formula  method  mass per unit volume [g/cm³]
amorphous Sb39Se61  an ML model of a learned potential  5.2
amorphous Al2O3-TiO2-Sc2O3-SrO (37.3 mol% Al2O3, 11.9 mol% Sc2O3 and 9 mol% SrO, balance TiO2)  an ML model of a learned potential  3.6
amorphous Si50Al43Ti7 oxide  an ML model of a learned potential  2.5
amorphous Si0.86Sr0.08Y0.06O1.89  an ML model of a learned potential  2.5
amorphous As27Ge25S34Sb7Se7  an ML model of a learned potential  3.9
amorphous Ga10Se86Si4  an ML model of a learned potential  4.1
amorphous Si68Y19La13 oxynitride with 7% N  an ML model of a learned potential  3.5
amorphous SiO2-Ta2O5-La2O3 (21.3 mol% Ta2O5 and 20.6 mol% La2O3, balance SiO2)  an ML model of a learned potential  5.2
amorphous Sr/Ti-doped SiO2 (10 cation % Sr and 5 cation % Ti)  an ML model of a learned potential  2.4
amorphous As36Se55S9  an ML model of a learned potential  4.1
amorphous MgO-SiO2-SrO-TiO2 (29 mol% SiO2, 27 mol% SrO and 4 mol% TiO2, balance MgO)  an ML model of a learned potential  3.4
amorphous Si0.74Ta0.26OxNy (N/(N+O) = 0.35)  an ML model of a learned potential  4.1
amorphous Si0.71Ta0.22Ti0.07OxNy (N/(N+O) = 0.39)  an ML model of a learned potential  4.0
amorphous La0.77Si0.23OxNy (N/(N+O) = 0.16)  an ML model of a learned potential  5.6
amorphous Ge60Mg40 oxynitride with 19% N  an ML model of a learned potential  3.6
amorphous As95Ta5 oxide  an ML model of a learned potential  3.8
amorphous Al2O3-SiO2-TiO2 (31.2 mol% SiO2 and 12.5 mol% TiO2, balance Al2O3)  an ML model of a learned potential  2.8
amorphous Ga2O3-Al2O3-MgO (30.8 mol% Al2O3 and 29.1 mol% MgO, balance Ga2O3)  an ML model of a learned potential  3.6
amorphous As19Ge11S36Si34  an ML model of a learned potential  2.7
amorphous Ge21As21Te58  an ML model of a learned potential  5.2
amorphous Al2O3-Sc2O3-SiO2 (38.1 mol% Al2O3 and 20.6 mol% Sc2O3, balance SiO2)  an ML model of a learned potential  2.9
amorphous Ge46Sb6Te48  an ML model of a learned potential  5.5
amorphous Y67Si28La5 oxide  an ML model of a learned potential  4.6
amorphous Ge30Sb8Si19Se31S12  an ML model of a learned potential  3.9
amorphous Ta2O5-SiO2 (35.1 mol% Ta2O5, balance SiO2)  an ML model of a learned potential  4.6
amorphous Si0.76Al0.17Ta0.07O1.95  an ML model of a learned potential  2.6
amorphous Ta0.58Si0.39La0.03OxNy (N/(N+O) = 0.4)  an ML model of a learned potential  5.9
amorphous Ta57Si43 oxynitride with 23% N  an ML model of a learned potential  5.3
amorphous SiO2-La2O3-SrO (21.7 mol% SrO and 20.5 mol% La2O3, balance SiO2)  an ML model of a learned potential  4.3
amorphous Si0.77La0.23O1.885  an ML model of a learned potential  3.2
amorphous Ga0.64Sc0.24Al0.12OxNy (N/(N+O) = 0.36)  an ML model of a learned potential  4.2
amorphous Si0.75Ta0.25OxNy (N/(N+O) = 0.19)  an ML model of a learned potential  3.7